amorphous Ti75Zn11Te8Nb6 oxide
functional: ML-r²SCAN with HSE06's shift
remark: a learned potential made the glass; this method failed a lab check
estimated band gap energy by the Tauc method: 3.90 eV